# A fitted model's guesses for real and hypothetical materials (not first-principles results)

Calculations on SrLa5Zn4 (P4/mmm) with ML-r2SCAN yield a formation enthalpy of -0.23 eV/atom.